Surrogate-model predictions

Formula; Case; Method; Remark; Energy of the 0/-1 transition above the valence band top [eV]
4H-SiC; first-neighbour pair formed by Al substituting for Si and interstitial Co; surrogate HSE06; shallow levels aren't counted; 3.01